Estimates for ideal, clean interfaces

Formula  Method  Remark  Work of separation [J/m2]
WC(11$\bar{2}$0) [P$\bar{6}$m2] on top of Cs$_2$TeBr$_6$(111) [Fm$\bar{3}$m]  ML-estimated r2SCAN+rVV10  this method failed a lab check: work of separation  1.09
As$_2$S$_3$(010) [P2$_1$/c] on top of DyCl$_3$(010) [Cmcm]  ML-estimated r2SCAN+rVV10  -  0.21
IrO$_2$(100) [P4$_2$/mnm] on top of FeAl$_3$Si$_2$(100) [Pbcn]  ML-estimated r2SCAN+rVV10  -  4.95
TiB$_2$(10$\bar{1}$2) [P6/mmm] on top of ZnGa$_2$O$_4$(100) [Fd$\bar{3}$m]  ML-estimated r2SCAN+rVV10  this method failed a lab check: work of separation  3.82
W(111) [Im$\bar{3}$m] on top of HfMo$_2$(100) [Fd$\bar{3}$m]  ML-estimated r2SCAN+rVV10  -  5.9
C2/c Cu6Sn5(001) on Fm-3m RbF(100)  ML-estimated r2SCAN+rVV10  this method failed a lab check: work of separation  0.37
P63/mmc Os(10-11) on I4/mcm CuAl2(101)  ML-estimated r2SCAN+rVV10  -  4.49
Rh(111)/wolframite-type InTaO$_4$($\bar{1}$11) interface  ML-estimated r2SCAN+rVV10  this method failed a lab check: a work of adhesion's change between two substrates  1.47
Fd-3m ZrMo2(111) on C2/c Nb2O5(100)  ML-estimated r2SCAN+rVV10  this method failed a lab check: work of separation  3.7
Sc$_4$C$_3$(110) [I$\bar{4}$3d] on top of SrF$_2$(111) [Fm$\bar{3}$m]  ML-estimated r2SCAN+rVV10  -  1
Pnma SrRuO3(010) on P4/nmm NdOCl(001)  ML-estimated r2SCAN+rVV10  this method failed a lab check: work of separation  1.01
Pbam Ru5Si3(010) on Pnma MoGe2(001)  ML-estimated r2SCAN+rVV10  -  3.91
Cu$_3$Ge(001) [Pmmn] on top of LaRh$_2$(100) [Fd$\bar{3}$m]  ML-estimated r2SCAN+rVV10  -  2.9
Ta$_2$C(0001) [P$\bar{3}$m1] on top of NiSi$_2$(110) [Fm$\bar{3}$m]  ML-estimated r2SCAN+rVV10  -  4.32
Fm-3m Co(110) on F-43m InAs(110)  ML-estimated r2SCAN+rVV10  this method failed a lab check: work of separation  2.38
Pd$_2$Si(0001) [P$\bar{6}$2m] on top of Ge$_2$Sb$_2$Te$_5$(0001) [P$\bar{3}$m1]  ML-estimated r2SCAN+rVV10  this method failed a lab check: work of separation  1.04
YPt$_2$(110) [Fd$\bar{3}$m] on top of LuRh$_2$(110) [Fd$\bar{3}$m]  ML-estimated r2SCAN+rVV10  -  4.28
W(111) [Im$\bar{3}$m] on top of NiB(110) [Cmcm]  ML-estimated r2SCAN+rVV10  -  5.05
BAs(111)B [F$\bar{4}$3m] on top of Na$_2$O(111) [Fm$\bar{3}$m]  ML-estimated r2SCAN+rVV10  -  1.59
FePd(001) [P4/mmm] on top of InSb(110) [F$\bar{4}$3m]  ML-estimated r2SCAN+rVV10  this method failed a lab check: work of separation  1.86
NbRu(101) [P4/mmm] on top of CoGa$_3$(001) [P4$_2$/mnm]  ML-estimated r2SCAN+rVV10  -  3.65
CuS$_2$(100) [Pa$\bar{3}$] on top of Sr$_2$Nb$_2$O$_7$(010) [Cmc2$_1$]  ML-estimated r2SCAN+rVV10  this method failed a lab check: work of separation  0.36
NdSb(100) [Fm$\bar{3}$m] on top of HfPdSn(100) [F$\bar{4}$3m]  ML-estimated r2SCAN+rVV10  this method failed a lab check: work of separation  2
In(101)/B-type pentoxide-type Ta$_2$O$_5$(110) interface  ML-estimated r2SCAN+rVV10  this method failed a lab check: a work of adhesion's change between two substrates  0.82